Machine-learning estimates, not calculations

formula; method; remark; work of separation W_sep [J m-2]
I4/mcm SrS2(112) on Pa-3 PtAs2(100); ML-r²SCAN+rVV10; -; 0.87
fcc Th(100)/tetragonal Ta4N5(100); ML-r²SCAN+rVV10; -; 3.29
cubic NiAl(111)/B2 ErMg(111); ML-r²SCAN+rVV10; -; 3.42
Pm-3m PdCu3(100) on Fm-3m NiO(100); ML-r²SCAN+rVV10; this method failed a lab check: work of separation; 1.35
cubic SrTl(111)/cubic CdF2(111); ML-r²SCAN+rVV10; this method failed a lab check: work of separation; 1.29
AlB2-type ThNi2(10-10)/hexagonal LaZn5(0001); ML-r²SCAN+rVV10; -; 3.71
tetragonal Mo2B(101)/hexagonal La10Si8O3(10-10); ML-r²SCAN+rVV10; -; 2.92
Pm-3m FeRh(110) on Fd-3m LiGa(110); ML-r²SCAN+rVV10; -; 2.85
RuAl(110) on B-ended W2B(001) (CuAl2 structure); ML-r²SCAN+rVV10; this method has passed no lab check, and failed one on pairs that react; 4.36
P63/mmc Nb2GaC(10-10) on Pm-3m Na3OCl(110); ML-r²SCAN+rVV10; this method failed a lab check: work of separation; 0.7
P63/mmc MoS2(0001) on I41/a BaMoO4(101); ML-r²SCAN+rVV10; -; 0.32
Cu(001) on a TiAl-terminated Ti3AlN(001) (antiperovskite structure) substrate; ML-r²SCAN+rVV10; this method has passed no lab check, and failed one on pairs that react; 3.1